{"compound": "Pr2SrO4", "space_group": "Cmce, orthorhombic", "method": "ML-r²SCAN+U", "electron band mass [m₀]": 0.67}
{"compound": "NaBrF2", "space_group": "P6_3/mmc, hexagonal", "method": "ML-r²SCAN", "electron band mass [m₀]": 0.77}
{"compound": "C18H34Ge4Se2", "space_group": "P-1", "method": "ML-r²SCAN+rVV10", "electron band mass [m₀]": 1.99}
{"compound": "BaNaSr2PaO6", "space_group": "P-1", "method": "ML-r²SCAN", "electron band mass [m₀]": 18.6}
{"compound": "B32H16Cl2CsN8", "space_group": "P-1, triclinic", "method": "ML-r²SCAN+rVV10", "electron band mass [m₀]": 5.2}
{"compound": "BiCrTiO6", "space_group": "P4_2nm, tetragonal", "method": "ML-r²SCAN+U", "electron band mass [m₀]": 0.88}
{"compound": "AlTi4Se4S4", "space_group": "F-43m, cubic", "method": "ML-r²SCAN", "electron band mass [m₀]": 1.45}
{"compound": "Na3Sr2TaO6", "space_group": "Fddd, orthorhombic", "method": "ML-r²SCAN", "electron band mass [m₀]": 0.66}
{"compound": "Si12H8BrFO", "space_group": "Cc, monoclinic", "method": "ML-r²SCAN+rVV10", "electron band mass [m₀]": 1.20}
{"compound": "KSeO3F", "space_group": "C2/m, monoclinic", "method": "ML-r²SCAN+rVV10", "electron band mass [m₀]": 0.79}
{"compound": "Rb2UNp2Se6", "space_group": "C2/m, monoclinic", "method": "ML-r²SCAN+rVV10", "electron band mass [m₀]": 2.61}
{"compound": "LiMg4SbO7", "space_group": "P6_3mc, hexagonal", "method": "ML-r²SCAN", "electron band mass [m₀]": 0.43}
{"compound": "Ba4PdTi2O10", "space_group": "Cc, monoclinic", "method": "ML-r²SCAN", "electron band mass [m₀]": 4.7}
{"compound": "CsZnPdF5", "space_group": "Imma, orthorhombic", "method": "ML-r²SCAN", "electron band mass [m₀]": 2.8}
{"compound": "Fr2In3Sn5O10F5", "space_group": "P4mm, tetragonal", "method": "ML-r²SCAN+rVV10", "electron band mass [m₀]": 0.51}
{"compound": "CaCoZr2O6", "space_group": "R-3, rhombohedral", "method": "ML-r²SCAN", "electron band mass [m₀]": 12.1}
{"compound": "Fe3Cr2Ti(AsO4)6", "space_group": "P1, triclinic", "method": "ML-r²SCAN+U", "electron band mass [m₀]": 12.3}
{"compound": "Al3TlIn3GaF24", "space_group": "Pmc21", "method": "ML-r²SCAN+rVV10", "electron band mass [m₀]": 0.79}
{"compound": "Ba3SnTeO4", "space_group": "C2/m, monoclinic", "method": "ML-r²SCAN+rVV10", "electron band mass [m₀]": 0.47}
{"compound": "YHf3F15", "space_group": "C2/c, monoclinic", "method": "ML-r²SCAN", "electron band mass [m₀]": 5.5}
{"compound": "Si3H7N3O5", "space_group": "C2/c, monoclinic", "method": "ML-r²SCAN+rVV10", "electron band mass [m₀]": 0.53}
{"compound": "ZnCr6In6CoO16", "space_group": "P2_12_12_1, orthorhombic", "method": "ML-r²SCAN+U", "electron band mass [m₀]": 0.75}
{"compound": "Rb2GeZr6O15", "space_group": "Cc, monoclinic", "method": "ML-r²SCAN", "electron band mass [m₀]": 4.8}
{"compound": "TlGdSiSe4", "space_group": "P2_1, monoclinic", "method": "ML-r²SCAN+rVV10", "electron band mass [m₀]": 3.6}